Machine-learning estimates, not calculations

Crystal & Space group & Case & Method & Remark & Result \\
\hline
monoclinic HfO2 & P21/c & Fe on Hf's site next to interstitial Cu & surrogate HSE06 hybrid DFT & shallow levels aren't counted & transition level above valence band (+1/0) 2.58 eV \\
4H-silicon carbide & P6$_{3}$mc & vacancy-Ni pair (V$_\text{C}$–Ni$_\text{i}$) & ML-estimated HSE06 hybrid DFT & - & binding energy (positive if they attract) (between neutral defects) 2.18 eV \\